Ca$_{3}$La$_{4}$O$_{9}$ (0001) (R$\bar{3}$m) by ML-DFT (r2SCAN) → azimuthally averaged tensile surface stress -0.3 N/m
Ag$_{2}$Cr$_{3}$As$_{2}$Hg$_{2}$ (114) (I4/mmm) by ML-DFT (r2SCAN) → azimuthally averaged tensile surface stress 0.8 N/m
NbB4 (P4/mbm), (201) surface by ML-DFT (r2SCAN) → azimuthally averaged tensile surface stress 2.9 N/m
Y$_{3}$HfIr$_{4}$ (110) (P4/mmm) by ML-DFT (r2SCAN) → azimuthally averaged tensile surface stress 2.9 N/m
Al$_{2}$ZnGa$_{3}$Ni$_{4}$ (11$\bar{2}$0) (P$\bar{6}$m2) by ML-DFT (r2SCAN) → azimuthally averaged tensile surface stress 1.8 N/m
Sc6CuTe2 (P-62m), (10-11) surface by ML-r2SCAN+rVV10 → azimuthally averaged tensile surface stress 0.4 N/m
NaNiPu2S4 (Cmcm), (011) surface by ML-DFT (r2SCAN) → azimuthally averaged tensile surface stress 0.2 N/m
Mg$_{2}$Sn$_{2}$Sb$_{3}$P (100) (C2) by ML-r2SCAN+rVV10 → azimuthally averaged tensile surface stress 0.8 N/m